Machine-learning estimates, not calculations

## HfZrO4 (Pc), single Al atom replacing Zr adjacent to Se substituting for O, an ordered alloy
surrogate HSE06 results
neutral complex dissociation energy: 1.9 eV

## monoclinic ZrO2 (P21/c), C_O-Fe_i complex
ML-HSE06 results
binding energy for C_O(+3) + Fe_i(+1) → C_O–Fe_i(+4): 0.25 eV

## 4H-SiC, complex of a V_Si vacancy and interstitial Fe
ML-predicted HSE06 results
fixed-charge binding energy (q = -1): 3.59 eV

## monoclinic HfO2, nearest-neighbor pair of Fe replacing a Hf atom and C in place of one O atom
surrogate HSE06 results
binding energy of the -4 complex: -1.16 eV